an ML model of the study of a defect (r2SCAN+rVV10, against HSE06's band edges) predicts that Al_{Sn} in MgZnSn₂As₄ (magnesium zinc tin arsenide) [I-4, #82] (remark: further charges may be stable) has a defect formation enthalpy at mid-gap E_F under the growth conditions most favourable to the defect of 0.38 eV.
an ML model of the study of adsorption in HSE06+D4 (starting from r2SCAN's structures) gives the (104) facet of CuCo₃Si₄ (copper cobalt silicide) [P4/mmm, #123] a ΔE_H* (HSE06+D4) of -0.49 eV.
ML-r²SCAN gives the (110) facet of intermetallic Cu₂ZrAl [Fm-3m, #225] a r²SCAN ΔE_ads(H) of -0.93 eV.
ML-r²SCAN predicts that Li₁₆LaHo₁₂Sc₃Te₃₂ [P3m1, #156] has an ion-clamped dielectric constant (r²SCAN) of 7.00.
ML-HSE predicts that CsInI₂Br₈ [C2/c, #15] has an ε_inf of 4.02.
ML-r²SCAN gives the (001) facet of Y₂CuO₄ (yttrium copper oxide) [Cmce, #64] (from the bulk band edges) an E_vac − E_VBM of 5.45 eV.
ML-r²SCAN gives MgCo3Ru3InAl4 [Pmmm] a shear modulus μ of 103 GPa.
ML-HSE predicts that the (010) facet of Ba₂GeSe₂S₂ [Ama2, #40] (from the bulk band edges) has an E_vac − E_VBM of 4.72 eV.
ML-r²SCAN predicts that glassy Zn₀.₇₁Ga₀.₂₄In₀.₀₅O₁.₁₄₅ (remark: a learned potential made the glass) has a zero-frequency dielectric constant of 12.3.
ML-r²SCAN predicts that intermetallic V₅W₄Ru [P4/mmm, #123] has a formation energy of -0.16 eV per atom.
ML-HSE gives pyrite-type SiN₂ an ε_inf of 5.02.
ML-r²SCAN gives yttrium phosphate (YPO₄) [Pnc2, #30] a bulk elastic modulus of 119 GPa.